These calculated values have been blurred a little, so none is exact.

For the Mo-N pair (Mo_W–N_Se) in 2H-WSe2 (remark: at or just beyond a band edge in HSE06), approximate HSE06 gives the transition level above valence band (+1/0) as -0.27 eV.
This section concerns a vertical Mo0.75W0.25Te2/GaS heterostructure of monolayers, whose electron barrier from the lower sheet into the upper in approximate r2SCAN+rVV10 with HSE06 band edges is about 0.2 eV.
The value we adopt for the approximate HSE06 metastable transition level above valence band (+1/0) of the Be-C pair (Be_In–C_P) in zinc-blende InP is about 0.5 eV.
Q: What is the approximate HSE06 binding energy (positive if they attract) (Fermi level at the conduction band's bottom) for the In-Sn pair (In_Ge–Sn_Ge) in diamond-cubic Ge (Fd-3m)? A: about 0.00 eV.
Approximate HSE06 predicts the segregation energy (from the interior of AlAs) for O incorporated on the As sublattice at the AlAs-on-GaAs(001) interface (at a coverage of 1.56 × 10¹⁴ atoms cm⁻²) (remark: a nearly equal site gives another shift) to be about -0.1 eV.
With the approximate r2SCAN functional, the metastable transition level above valence band (-2/-3) for P on Si's site next to P on Si's site in ZrSiO4 (I41/amd) works out to 6.11 eV.
We report the approximate r2SCAN activation energy of diffusion for V_Ta-mediated Si_Ta diffusion in bcc Ta as 3.5 eV.
For boron substituted for aluminum or gallium at the interface between Al0.25Ga0.75As and the GaAs(001) substrate (at a coverage of 1.56 × 10¹⁴ atoms cm⁻²), we find the approximate r2SCAN segregation energy (from the interior of Al0.25Ga0.75As) to be about -0.1 eV.
The approximate r2SCAN prediction for the free energy of segregation to grain boundaries of Co with Cu in solid solution (650 K) is -0.23 eV.
The top of the highest hop in which the guest moves obtained with approximate r2SCAN for V_Zr-mediated Al_Zr diffusion in monoclinic ZrO2 (charge state -5) (remark: The guest and the vacancy have formal charges of one sign, so they may repel, and be kept together only by the definition) is 1.10 eV.
